Compound & Symmetry & System & Functional & Remark & Result \\
\hline
stack with a mixed oxide of germanium (75%) and neodymium (25%) between amorphous SiO2 and amorphous HfO2 & - & - & ML-r2SCAN & a learned potential made the glass; this method failed a lab check; the HfO2 is largely crystalline & threshold shift -0.20 V \\
BaSnO3(100)/Ba2NF(10-14) stack & - & - & ML-r²SCAN+rVV10 with HSE06 band edges & - & valence offset (film less substrate) -2.0 eV \\
NiAs2 on Ge(110) & - & - & ML-r²SCAN with HSE06 band edges & this method failed a lab check & electron barrier 0.6 eV \\
In2CoCu6 & Immm, no. 71 & - & ML-r2SCAN & - & energy of formation 0.1 eV per atom \\
Al3Ba2Se3 & C2/m, no. 12 & (001) surface & ML-r²SCAN+rVV10 & - & work function 3.1 eV \\
V2Ca5O10 & Ia-3, no. 206 & - & ML-r²SCAN+U and HSE06 & - & static permittivity 11 \\
MgFe3 & Fm-3m, no. 225 & (110) surface & ML-RPBE & - & adsorption energy of O by RPBE -1.2 eV \\
In3MgBa & I-4m2, no. 119 & In–Mg antisite pair, charge: 0 & ML-r2SCAN & - & energy to exchange two nearby atoms 0.1 eV \\
SrAl & Cmcm & - & ML-r2SCAN & - & mean linear thermal expansion at 300 K 16 ppm/K \\
CaPb3 on ZnO(0001) & - & - & ML-r2SCAN & - & interface energy -1.1 J/m² \\
SnZn3Sc2 & Pmm2, no. 25 & - & ML-r2SCAN & - & energy of formation -0.4 eV per atom \\
Ba3V2O8(0001)/CaSe(100) stack & - & - & ML-r²SCAN+rVV10 with HSE06 band edges & - & valence offset (film less substrate) -2.9 eV \\
Zr4N3 & C2/m, no. 12 & neutral vacancy on the Zr sublattice, Zr-rich & ML-r2SCAN & - & defect formation energy 3.0 eV \\
PtN2O7 & C2, no. 5 & at 300 K & ML-r2SCAN & - & isotopically pure lattice thermal conductivity 2.9 W/(m K) \\
TiMo3H16W4N16 & P-6m2, no. 187 & - & ML-r²SCAN+rVV10 & - & predicted band gap 0.8 eV \\
Tb2C3N6 & P1, no. 1 & - & ML-r2SCAN & - & electronic permittivity by r2SCAN 4.3 \\